Properties predicted by machine learning for possibly hypothetical materials (not first-principles results).

Within ML-r2SCAN meta-GGA, a neutral Pb vacancy in IrPb4 in P3121 (Pb-rich) is found to have a defect formation energy of 1.07 eV.

Within ML-r2SCAN meta-GGA, SrMg2TeO6 in C2/m is found to have a formation energy from the elements of -2.39 eV per atom.

MgAg6Al in P-6m2 was studied in ML-r2SCAN meta-GGA, where its estimated bandgap equals 0.00 eV.

AlSb/GaAs0.75Sb0.25 on Ge(110) was studied in ML-HSE06 + SOC (remark: this method failed a lab check), where its ΔEc (GaAs₀.₇₅Sb₀.₂₅ relative to AlSb) equals 0.29 eV.